Surrogate-model predictions

Q: What does surrogate r2SCAN+rVV10 give for a Ti₂GaC(0001)/PbSb₂O₆(11-20) stack (remark: this method failed a lab check: work of separation)?
A: The work of separation per unit area is 5.06 J m-2.

Task: estimate the surrogate r2SCAN+rVV10 result for P63/mmc Dy(0001) on F-43m BN(110) (remark: this method failed a lab check: work of separation).
Answer: work of separation per unit area 2.51 J m-2

Q: What does surrogate r2SCAN+rVV10 give for Li(110) on LaInO3(001) (orthorhombic perovskite structure) (remark: this method failed a lab check: a work of adhesion's change between two substrates)?
A: The interface separation energy is 2.81 J m-2.

Task: estimate the surrogate r2SCAN+rVV10 result for a TeO₂(100)/AlN(10-10) stack.
Answer: work of separation per unit area 1.94 J m-2

Task: estimate the surrogate r2SCAN+rVV10 result for ZrSi(210) with a Pd(111) overlayer (remark: this method has passed no lab check, and failed one on pairs that react).
Answer: interface separation energy 3.96 J m-2

Q: What does surrogate r2SCAN+rVV10 give for a Pr₂O₂S(0001)/AgInS₂(101) stack?
A: The work of separation per unit area is 0.64 J m-2.

Q: What does surrogate r2SCAN+rVV10 give for a ZrW₂(110)/Lu(0001) stack?
A: The work of separation per unit area is 3.77 J m-2.

Q: What does surrogate r2SCAN+rVV10 give for P6/mmm SrPd5(10-10) on P63/mmc Pt2Si3(0001)?
A: The work of separation per unit area is 3.94 J m-2.